ML estimates for real and hypothetical materials (not simulated directly):

Compound	Symmetry	Case	Method	Lattice thermal conductivity κ_pure of isotopically pure material [W/m·K]
Tm3ScTaNb3O16	Pm-3m	at 300 K	ML-r2SCAN meta-GGA	2.3